Estimates from a network trained on simulations for known or invented materials (not simulated directly)

Calculations on Sr10V4Si4As5 (P1) with ML-r2SCAN yield a plasma energy of 0.74 eV.
With ML-r2SCAN+rVV10, we obtain for Ni2HfSe6 (C2/m) a plasma energy of 2.08 eV.
Calculations on CaSnGe (P3m1) with ML-r2SCAN yield a plasma energy of 1.31 eV.
With ML-r2SCAN, we obtain for Zr2Sc3Mn5Au10 (P4/mmm) a plasma energy of 4.40 eV.
Calculations on GdAl3CoGe5Mo3 (P31m) with ML-r2SCAN yield a plasma energy of 2.48 eV.
With ML-r2SCAN, we obtain for Y9AlZn8Ru3Rh3 (P21/m) a plasma energy of 2.32 eV.
Calculations on TaTeS (P21/m) with an ML model of the bands' velocities (r2SCAN, with PBEsol's spin-orbit correction) yield a Drude plasma frequency calculated with r2SCAN of 3.10 eV.
Calculations on Mg8Co (I4/mmm) with ML-r2SCAN yield a plasma energy of 4.57 eV.
With ML-r2SCAN, we obtain for TbScGe (I4/mmm) a Drude plasma frequency calculated with r2SCAN of 2.34 eV.
Calculations on Sr2Sc2Au (C2/m) with ML-r2SCAN yield a plasma energy of 1.68 eV.
Calculations on Mo4Cu13Si4 (F-43m) with ML-r2SCAN yield a plasma energy of 2.27 eV.
Calculations on Zr3TaTe8 (R-3m) with ML-r2SCAN+rVV10 yield a plasma energy of 2.72 eV.
With ML-r2SCAN, we obtain for LiRhPdSb (P4/nmm) a plasma energy of 4.96 eV.
With ML-r2SCAN, we obtain for Pt2Pd9Cu (P4/mmm) a plasma energy of 5.28 eV.
With ML-r2SCAN, we obtain for Mg2HfZr (P4mm) a plasma energy of 3.74 eV.
Calculations on GaSrFe4 (F-43m) with ML-r2SCAN yield a plasma energy of 3.51 eV.
With ML-r2SCAN, we obtain for BaNb6VIn2Re (R3m) a plasma energy of 2.41 eV.
With ML-r2SCAN, we obtain for La2Mg4FePt (Amm2) a plasma energy of 2.42 eV.
Calculations on V5Al3 (Cmmm) with ML-r2SCAN yield a plasma energy of 2.30 eV.
Calculations on NbCoCu7Ni3 (P4/mmm) with ML-r2SCAN yield a plasma energy of 3.53 eV.
Calculations on Ir2Be2Zn (P4/mbm) with ML-r2SCAN yield a plasma energy of 4.38 eV.
Calculations on Er2RuCu2 (C2/m) with ML-r2SCAN yield a plasma energy of 3.02 eV.
With ML-r2SCAN, we obtain for LaEu3Zr12Ti8 (P-62m) a plasma energy of 1.95 eV.
Calculations on Sc3HfC2 (R-3m) with ML-r2SCAN yield a plasma energy of 2.52 eV.
With ML-r2SCAN+rVV10, we obtain for Mg7Sc17In3Ir7Rh2 (R3m) a plasma energy of 1.95 eV.
Calculations on Ti2B3 (Cmcm) with ML-r2SCAN yield a plasma energy of 4.08 eV.
Calculations on CaY (P-3m1) with ML-r2SCAN yield a plasma energy of 1.88 eV.
With ML-r2SCAN, from the Fermi surface, we obtain for Y4Ni3Ge (Pmm2) an average plasma frequency of 2.88 eV.
With ML-r2SCAN, from the Fermi surface, we obtain for TbV10Si6N (R-3m) an average plasma frequency of 2.35 eV.
Calculations on RuInGa2 (I4/mmm) with ML-r2SCAN yield a plasma energy of 4.16 eV.
Calculations on CuPt (C2/m) with ML-r2SCAN yield a plasma energy of 5.79 eV.
With ML-r2SCAN, we obtain for V2Pd4Si (C2/m) a plasma energy of 2.26 eV.